Rough figures, taken from calculations and perturbed at random.

If you need the binding energy (positive if they attract) (Li_Ga(0) + Zr_Ga(+1) → Li_Ga–Zr_Ga(+1)) for the Zr_Ga-Li_Ga associate in monoclinic gallium oxide, approximate HSE06 gives 0.27 eV.
Note that the approximate HSE06 binding energy (positive if they attract) (between neutral defects) for the N_C-Be_Si associate in 4H-silicon carbide is 3.92 eV.
Using approximate r2SCAN (VASP, relaxed), we find that the segregation energy from the bulk for B_Si at the a-Ti0.33(Si,Ge)0.67/Si0.5Ge0.5 contact (sample 3, plane 3, site 1, neighbours: 1 Ge, 3 Si) is about 0.0 eV.
We consider diffusion of Ni-site Ti via Ni vacancies in orthorhombic nickel monosilicide (Pnma) (remark: The lowest form has the vacancy as far from the guest as the definition allows, so they may repel, and be kept together only by the definition), for which the approximate r²SCAN upper bound on the migration barrier (in all three dimensions) is about 2.58 eV.
